Machine-learning estimates, not calculations

Compound & Method & Ideal work of separation (W$_{sep}$) [J/m2] \\
\hline
tetragonal WSi$_2$(110) on top of cubic NdB$_6$(111) & surrogate r2SCAN+rVV10 & 2.34 \\
tetragonal NbPd$_3$(001) on top of cubic ScPt$_3$(100) & surrogate r2SCAN+rVV10 & 6 \\